Estimates, from a fitted model

# ML-estimated longitudinal velocity [m/s]; ML-estimated volume per atom [Å³]; ML-estimated CTE [10⁻⁶ K⁻¹]; ML-estimated bulk modulus B [GPa]
LaIrGe (space group F-43m, No. 216) = 3826 22.2 8 120
Rb0.75Cs0.25 = 1661 96.1 63 2.35
Ta4YbAl8 = 5505 17.07 10 140
Zn0.6808Co0.0592Fe0.18Mg0.08Al1.99O4 = 8827 9.57 6.6 212
ErNV2 = 5677 13.90 8 161
CsAlTi2S6 = 4179 24.4 19 27.0